Machine-learning estimates, not calculations

surrogate r2SCAN+rVV10 gives a hexagonal Pm(0001)/orthorhombic AlInN2(010) [wurtzite (10-10)] stack (remark: this method failed a lab check: work of separation) a W_sep of 2.89 J m-2.

surrogate r2SCAN+rVV10 gives a TaN(10-10) (P-6m2)/rhombohedral La4Ti3O12(0001) stack (remark: this method failed a lab check: work of separation) a W_sep of 0.69 J m-2.

surrogate r2SCAN+rVV10 gives I-42m NiSi3P4(102) on P42/nmc HfO2(100) a W_sep of 1.73 J m-2.

surrogate r2SCAN+rVV10 predicts that a hexagonal TaSi2(10-10)/tetragonal MnF2(100) stack (remark: this method failed a lab check: work of separation) has a W_sep of 1.54 J m-2.

surrogate r2SCAN+rVV10 predicts that a cubic Nb(110)/tetragonal OsAl2(101) stack (remark: this method failed a lab check: work of separation) has a W_sep of 3.99 J m-2.

surrogate r2SCAN+rVV10 gives a tetragonal FePd(001)/cubic FeNi3(111) stack a W_sep of 4.88 J m-2.

surrogate r2SCAN+rVV10 gives a hexagonal Y5Ge3(10-10)/orthorhombic ZnSb(010) stack (remark: this method failed a lab check: work of separation) a W_sep of 2.23 J m-2.

surrogate r2SCAN+rVV10 predicts that a cubic Mo(100)/orthorhombic AuSn4(010) stack has a W_sep of 3.48 J m-2.

surrogate r2SCAN+rVV10 predicts that an orthorhombic Ni2Si(001)/cubic BaF2(110) stack (remark: this method failed a lab check: work of separation) has a W_sep of 0.7 J m-2.

surrogate r2SCAN+rVV10 predicts that a Pb(001) coating on quartz-structured SiO2(0001) (remark: this method failed a lab check: a work of adhesion's change between two substrates) has a W_sep of 0.27 J m-2.

surrogate r2SCAN+rVV10 gives a cubic Nb3Au(110)/cubic Al(110) stack a W_sep of 3.9 J m-2.

surrogate r2SCAN+rVV10 predicts that a cubic Tl2PtCl6(111)/cubic Rb2Te(111) stack has a W_sep of 0.31 J m-2.

surrogate r2SCAN+rVV10 predicts that a tetragonal TaNi2(001)/cubic Mo3Ge(100) stack has a W_sep of 4.74 J m-2.

surrogate r2SCAN+rVV10 predicts that a tetragonal CdSiAs2(101)/cubic LiH(100) stack has a W_sep of 0.26 J m-2.

surrogate r2SCAN+rVV10 gives a tetragonal Nb4O5(201)/trigonal HfTe2(0001) stack a W_sep of 0.72 J m-2.

surrogate r2SCAN+rVV10 gives P-3m1 Ta2C(01-11) on I4/mcm Nb5Ge3(211) a W_sep of 3.52 J m-2.

surrogate r2SCAN+rVV10 predicts that a cubic TmTl(100)/cubic Nb3Sn(110) stack has a W_sep of 3.26 J m-2.

surrogate r2SCAN+rVV10 predicts that P21/c HfO2(10-1) on P4/nmm TmOI(001) has a W_sep of 0.27 J m-2.

surrogate r2SCAN+rVV10 gives a cubic FeNi3(100)/tetragonal Y2BiO2(001) stack a W_sep of 2.84 J m-2.

surrogate r2SCAN+rVV10 gives I4/mmm NbGa3(101) on Fd-3m C(111) (remark: this method failed a lab check: work of separation) a W_sep of 4.33 J m-2.

surrogate r2SCAN+rVV10 gives a cubic Nb(100)/cubic AgI(110) stack (remark: this method failed a lab check: work of separation) a W_sep of 1.88 J m-2.

surrogate r2SCAN+rVV10 predicts that I-4 Cu2ZnSnSe4(001) on Amm2 BaTiO3(100) has a W_sep of 1.13 J m-2.

surrogate r2SCAN+rVV10 gives a cubic NdTe(100)/trigonal CdAs2O6(10-12) stack (remark: this method failed a lab check: work of separation) a W_sep of 2.12 J m-2.

surrogate r2SCAN+rVV10 gives a tetragonal MgGeP2(001)/cubic MgRh2O4(100) stack a W_sep of 3.47 J m-2.

surrogate r2SCAN+rVV10 gives a tetragonal AcOCl(001)/hexagonal CaIn2P2(10-10) stack a W_sep of 0.2 J m-2.

surrogate r2SCAN+rVV10 gives a cubic TaIr3(100)/tetragonal Bi2O2Se(103) stack (remark: this method failed a lab check: work of separation) a W_sep of 2.86 J m-2.

surrogate r2SCAN+rVV10 predicts that an Os(0001) coating on NaTaO3(001) (remark: this method failed a lab check: a work of adhesion's change between two substrates) has a W_sep of 1.14 J m-2.

surrogate r2SCAN+rVV10 gives a cubic MgAu(111)/monoclinic Pt3Si(110) stack a W_sep of 2.63 J m-2.

surrogate r2SCAN+rVV10 predicts that a cubic MgAg(100)/cubic ZnS(100) stack (remark: this method failed a lab check: work of separation) has a W_sep of 1.25 J m-2.

surrogate r2SCAN+rVV10 gives a cubic CuS2(100)/cubic ZnAl2O4(100) stack (remark: this method failed a lab check: work of separation) a W_sep of 1.1 J m-2.

surrogate r2SCAN+rVV10 gives I4/mcm Cr5B3(112) on P63/mmc TaS2(0001) a W_sep of 2.36 J m-2.

surrogate r2SCAN+rVV10 predicts that I41/amd Sn(110) on Fm-3m PbS(110) (remark: this method failed a lab check: work of separation) has a W_sep of 0.76 J m-2.